Estimates, from a fitted model

# ML-estimated thermal conductivity λ [W/m·K]; ML-estimated Debye temperature θ_D [K]
Tl0.75Ag0.2In0.9Ga0.1Te2 is 0.349, 146
As3In4K3Sb2 is 1.40, 185
HgCuCl4 is 0.80, 142
Ca0.74Sr0.26F2 is 4.14, 458
RhBiCo is 9.5, 214
MgH4SeO6 is 1.82, 416
Cs2AgHgI5 is 0.255, 99.8
MoMgS4 is 2.89, 264
Zr1.1088Nb0.0112Ir0.98Sb0.9 is 8.3, 289
ErRuSb is 10.9, 266
Cd2Ge is 12.1, 231
Sn4CoRb2I10Br2 is 0.335, 111
Ga2SrGeS6 is 1.01, 285
TeSe2ClN2 is 1.31, 170
GaDyBa2S5 is 1.02, 261
WO2Br2 (tungsten dibromide dioxide) is 1.93, 186
BiCuO2 is 2.06, 239
BaFCaBiSe3 is 0.72, 210
CaY2S4 is 2.43, 322
Rb2TiTeO6 is 2.47, 419
pyrochlore Hf2Sm2O7 is 1.94, 458
Li2O3 is 3.73, 598
CrHgSe2 is 1.11, 171
NiTmN is 19.1, 361